Machine-learning estimates, not calculations

| compound | functional | remark | result |
|---|---|---|---|
| hexagonal NbAu2 (10-10)/tetragonal GeO2 (100) stack | surrogate r²SCAN+rVV10 | this method failed a lab check: work of separation | work of separation (WoS) 2.46 J/m² |
| F-43m AlP(100) on I41/a SrMoO4(001) | surrogate r²SCAN+rVV10 | - | work of separation (WoS) 1.38 J/m² |
| HfO2 (010) (Pbca)/cubic LiBr (110) stack | surrogate r²SCAN+rVV10 | - | work of separation (WoS) 1.42 J/m² |
| orthorhombic Ta5B6 (111)/orthorhombic PtGe2 (110) stack | surrogate r²SCAN+rVV10 | - | work of separation (WoS) 2.79 J/m² |
| orthorhombic YGe (111)/cubic Li2S (111) stack | surrogate r²SCAN+rVV10 | this method failed a lab check: work of separation | work of separation (WoS) 0.62 J/m² |
| Fm-3m CaF2(111) on P63/mmc K3As(10-10) | surrogate r²SCAN+rVV10 | - | work of separation (WoS) 0.28 J/m² |
| Pd (001) on top of C40-structured NbSi2 (0001) | surrogate r²SCAN+rVV10 | this method has passed no lab check, and failed one on pairs that react | interfacial cleavage energy 4.45 J/m² |
| Ce (001) on top of SiO2 (100) (rutile type) | surrogate r²SCAN+rVV10 | this method failed a lab check: a work of adhesion's change between two substrates | interfacial cleavage energy 1.13 J/m² |
| Fm-3m ThO2(110) on Pnma SrSnO3(001) | surrogate r²SCAN+rVV10 | - | work of separation (WoS) 1.54 J/m² |
| CuPd (110) on top of Ti-ended 211 MAX-structured Ti2AlC (0001) | surrogate r²SCAN+rVV10 | this method has passed no lab check, and failed one on pairs that react | interfacial cleavage energy 4.83 J/m² |
| cubic HfN (100)/tetragonal TiH2 (112) stack | surrogate r²SCAN+rVV10 | - | work of separation (WoS) 1.88 J/m² |
| monoclinic HfSe3 (001)/cubic La2Hf2O7 (110) stack | surrogate r²SCAN+rVV10 | - | work of separation (WoS) 0.35 J/m² |
| cubic BaTe (100)/rhombohedral CaCN2 (01-12) stack | surrogate r²SCAN+rVV10 | - | work of separation (WoS) 0.44 J/m² |
| orthorhombic InPO4 (010)/hexagonal ZnO (10-10) stack | surrogate r²SCAN+rVV10 | - | work of separation (WoS) 1.52 J/m² |
| tetragonal Mo5Si3 (110)/tetragonal Ta2Se (001) stack | surrogate r²SCAN+rVV10 | - | work of separation (WoS) 1.18 J/m² |
| tetragonal PdHg (101)/monoclinic NiPS3 (001) stack | surrogate r²SCAN+rVV10 | this method failed a lab check: work of separation | work of separation (WoS) 0.69 J/m² |
| tetragonal Ti5Se4 (100)/rhombohedral Bi (01-12) stack | surrogate r²SCAN+rVV10 | - | work of separation (WoS) 0.74 J/m² |
| Fm-3m Ir(110) on Fm-3m Rb2Te(111) | surrogate r²SCAN+rVV10 | this method failed a lab check: work of separation | work of separation (WoS) 1.09 J/m² |
| TiAl (101) on top of baryte-structured BaSO4 (100) | surrogate r²SCAN+rVV10 | this method failed a lab check: a work of adhesion's change between two substrates | interfacial cleavage energy 0.85 J/m² |
| Ce (001) on top of TiSi2 (001) (C49 type) | surrogate r²SCAN+rVV10 | this method has passed no lab check, and failed one on pairs that react | interfacial cleavage energy 2.68 J/m² |
| hexagonal ZrNi3 (10-10)/orthorhombic Bi2GeO5 (110) stack | surrogate r²SCAN+rVV10 | this method failed a lab check: work of separation | work of separation (WoS) 2.89 J/m² |
| cubic Ni3Si (100)/tetragonal BaWO4 (001) stack | surrogate r²SCAN+rVV10 | this method failed a lab check: work of separation | work of separation (WoS) 1.08 J/m² |
| hexagonal NbN (10-10)/orthorhombic BaGeO3 (001) stack | surrogate r²SCAN+rVV10 | this method failed a lab check: work of separation | work of separation (WoS) 0.94 J/m² |
| cubic Cu (111)/orthorhombic Pd3S (111) stack | surrogate r²SCAN+rVV10 | - | work of separation (WoS) 3.06 J/m² |
| rhombohedral NiS (11-20)/cubic ZrRh3 (110) stack | surrogate r²SCAN+rVV10 | - | work of separation (WoS) 2.79 J/m² |
| P21/c MoO2(100) on Pm-3m YbPd(110) | surrogate r²SCAN+rVV10 | - | work of separation (WoS) 1.91 J/m² |
| cubic ZrRh3 (110)/hexagonal ZrTe (10-10) stack | surrogate r²SCAN+rVV10 | - | work of separation (WoS) 2.57 J/m² |
| orthorhombic ZrGe2 (001)/monoclinic TaSb2 (20-1) stack | surrogate r²SCAN+rVV10 | - | work of separation (WoS) 1.67 J/m² |
| tetragonal W2B (001)/cubic NaCl (100) stack | surrogate r²SCAN+rVV10 | this method failed a lab check: work of separation | work of separation (WoS) 0.49 J/m² |
| trigonal TiTe2 (0001)/rhombohedral TlSbTe2 (10-14) stack | surrogate r²SCAN+rVV10 | this method failed a lab check: work of separation | work of separation (WoS) 0.32 J/m² |
| tetragonal MoB (001)/hexagonal MoS2 (0001) stack | surrogate r²SCAN+rVV10 | this method failed a lab check: work of separation | work of separation (WoS) 0.71 J/m² |
| tetragonal BaHCl (101)/orthorhombic Ca3Ti2O7 (100) stack | surrogate r²SCAN+rVV10 | - | work of separation (WoS) 0.5 J/m² |